Surrogate-model predictions for materials that may not exist (not calculations):

ML-HSE06 + SOC gives In0.625Ga0.375As0.4375P0.5625/In0.8125Al0.1875P on InP(001) (remark: this method failed a lab check) a conduction band discontinuity ΔE<sub>c</sub> (positive if higher in In<sub>0.8125</sub>Al<sub>0.1875</sub>P) of 0.4 eV.
ML-DFT-r2SCAN predicts that the (001) surface plane of Ge1 Sr6 (C2/m) has a ΔE_F* (r2SCAN) of -3.3 eV.
ML-r²SCAN+rVV10 predicts that Ir (111) on a Ti<sub>5</sub>Si<sub>3</sub> (10−10) substrate (remark: this method failed a lab check) has a work of interfacial separation per unit area of 5.3 J m⁻².
ML-r²SCAN+rVV10 with HSE06 band edges predicts that the Al self-interstitial (Al<sub>i</sub>) in Al3 Bi4 In1 S12 (P4<sub>2</sub>/mmc) (remark: further charges may be stable) has a trap level E<sub>t</sub> − E<sub>v</sub> (0/1+) of 1.9 eV.
ML-r²SCAN+rVV10 predicts that Au2 Zn3 (R-3) has a shear modulus of 30 GPa.
ML-DFT-r2SCAN predicts that Ir1 Mg1 Pt8 Sn1 Ti1 (P6<sub>3</sub>mc) has a bulk modulus B of 227 GPa.
ML-r²SCAN+rVV10 predicts that Ag1 Mg2 Se6 (P2<sub>1</sub>/c) has a bulk modulus B of 51 GPa.
ML-r²SCAN+rVV10 gives GaZr metallic glass (atomic ratio Ga:Zr = 83:17) (remark: a learned potential made the glass) a tensile modulus of 82 GPa.
ML-r²SCAN+rVV10 gives a-Al–Ta–Na–O (32.3 at.% Al, 4.7 at.% Ta, 1.9 at.% Na and 61.1 at.% O) (remark: a learned potential made the glass) a tensile modulus of 144 GPa.
ML-r²SCAN+rVV10 with HSE06 band edges predicts that a film of TaNi<sub>3</sub> (010) on KH (100) (remark: this method failed a lab check) has a barrier height Φ<sub>Bn</sub> of 0.5 eV.
ML-r²SCAN with hybrid band edges predicts that Y<sub>0.7</sub>Sc<sub>0.3</sub>O<sub>1.09</sub>N<sub>0.27</sub>/AlGaAs<sub>2</sub> (remark: a learned potential made the glass; this method failed a lab check) has a CBO (Y<sub>0.7</sub>Sc<sub>0.3</sub>O<sub>1.09</sub>N<sub>0.27</sub> relative to AlGaAs<sub>2</sub>) of 1.0 eV.
ML-DFT-r2SCAN gives Sr in Mo at 400 K a GB segregation free energy of -2.2 eV.
an ML model of a learned potential predicts that a-GeSiS (atomic ratio Ge:Si:S = 8:19:73) has a density (d) of 1.8 g/cm^3.
an ML model of the study of adsorption in HSE06 (starting from r²SCAN's structures) gives the (105) surface plane of Pd2 Ru1 V1 (P4/mmm) a H<sub>2</sub>O adsorption energy (HSE06) of -0.6 eV.
ML-DFT-r2SCAN gives the (111) surface plane of Mg1 Ni2 Sc1 (Fm-3m) a surface energy σ of 1.7 J m⁻².
ML-r²SCAN+rVV10 gives ZnIn2GeP4 (I-42m) (temperature: 300) a mean κ<sub>lat</sub> at 300 K with no phonon–isotope scattering (r2SCAN phonon BTE) of 35 W/m·K.
ML-r²SCAN+rVV10 with HSE06 band edges gives a film of δ-NbN (100) on In<sub>6</sub>S<sub>7</sub> (100) (remark: this method failed a lab check) a barrier height Φ<sub>Bn</sub> of 0.1 eV.
ML-DFT-r2SCAN predicts that a dilute Ge solute in Co (Fm-3m) has a solution energy E<sub>sol</sub> (elemental solute reference) of -0.4 eV.
ML-DFT-r2SCAN predicts that amorphous SiO2/HfO2 with an oxide layer of 50% Ra and 50% Zr (remark: a learned potential made the glass; this method failed a lab check; the HfO2 is largely crystalline) has a V<sub>th</sub> shift of -0.74 V.
an ML model of a dielectric-dependent hybrid + SOC predicts that a K<sub>x</sub>Na<sub>1−x</sub>TaO<sub>3</sub> (x = 0.5)/SrSn<sub>x</sub>Ge<sub>1−x</sub>O<sub>3</sub> (x = 0.5) heterostructure grown on SrTiO<sub>3</sub>(001) (remark: this method failed a lab check) has a conduction band discontinuity ΔE<sub>c</sub> (positive if higher in SrSn<sub>0.5</sub>Ge<sub>0.5</sub>O<sub>3</sub>) of -0.4 eV.
ML-r²SCAN+rVV10 gives the Os (10-10)/1L-α-In<sub>2</sub>Se<sub>3</sub> (tetrahedral In down) junction an unrelaxed work of separation W<sub>sep</sub> of 4.0 J m⁻².
ML-r²SCAN+rVV10 with HSE06 band edges gives Rh (111) on a polar orthorhombic hafnia-structured ZrO<sub>2</sub> (110) substrate a barrier height Φ<sub>Bn</sub> of 2.6 eV.
ML-r²SCAN with HSE06 band edges predicts that LaSi on Ge(111) (remark: this method failed a lab check) has a barrier height Φ<sub>Bn</sub> of 0.5 eV.
ML-r²SCAN with HSE06 band edges gives Nb incorporated on the Cu sublattice (Nb<sub>Cu</sub>) in Cu1 In2 P1 S2 (I-4m2) (remark: further charges may be stable) a trap level E<sub>t</sub> − E<sub>v</sub> (0/1+) of 0.9 eV.